compound & space group & theory & predicted energy band gap [eV] \\
\hline
Sr₄In₃O₁₀ & I4/mmm & ML-r2SCAN+U & 0.00 \\
SrBa₂Ti₆B₉ & C2/m & ML-r2SCAN meta-GGA & 0.00 \\